Surrogate-model predictions

Calculations on a complex of one Li atom in place of a host Ga atom and a single Ti atom replacing Ga at nearest-neighbour separation in wurtzite GaN with estimated HSE06 yield a complex binding energy with E_F at the valence band's top of 0.31 eV.
With estimated HSE06, we obtain for the I_Si-O_Si complex in 4H-SiC an association energy for I_Si(-1) + O_Si(-1) → I_Si–O_Si(-2) of 1.55 eV.
Calculations on Na occupying one Hf site paired with Mg at a site normally held by Hf at nearest-neighbour distance in polar orthorhombic HfO2 with ML-estimated HSE06 yield a binding energy in the neutral charge state of 1.44 eV.
With ML-predicted HSE06, we obtain for a complex of one Sb atom in place of a host Mg atom and Fe occupying one Mg site at nearest-neighbour separation in MgO [Fm-3m] a complex binding energy for total charge +3 of -0.34 eV.
Calculations on an O atom at an interstitial site beside P on the La site in hexagonal La2O3 [P-3m1] with estimated HSE06 yield a binding energy in the neutral charge state of 4.38 eV.
Calculations on one F atom in place of a host O atom and substitutional Ca on the Sn site on neighbouring sites in tetragonal rutile SnO2 with ML-estimated HSE06 yield a binding energy (attraction positive) for Ca_Sn(-1) + F_O(+1) → Ca_Sn–F_O(0) of 1.24 eV.
Calculations on As on Si's site next to interstitial Cr in silicon with ML-HSE06 yield an energy lowering upon pairing, As_Si(+1) + Cr_i(0) → As_Si–Cr_i(+1) of 0.11 eV.
With estimated HSE06, we obtain for C on B's site next to interstitial F in h-BN a complex binding energy, C_B(0) + F_i(-1) → C_B–F_i(-1) of 0.31 eV.
With estimated HSE06, we obtain for the V_O-Zn_i complex in InGaZnO4 [P2/m] (an ordered alloy) a pair binding energy (v_O(0) + Zn_i(+2) + e⁻ → v_O–Zn_i(+1)) of 1.28 eV.
Calculations on Ge on the Ga sublattice and C on the O sublattice on neighbouring sites in monoclinic Ga2O3 with surrogate HSE06 yield a complex binding energy with E_F at the host's own trapped hole's level of -1.34 eV.
With ML-HSE06, we obtain for Ga occupying one Ge site directly beside an extra Li atom between lattice sites in rutile GeO2 a binding energy (positive if they attract) (Fermi level at the conduction band's bottom) of 0.53 eV.
Calculations on Be on Si's site next to Sn on Ge's site in zinc-blende SiGe (an ordered alloy) with estimated HSE06 yield a binding energy with pair and constituents neutral of 0.03 eV.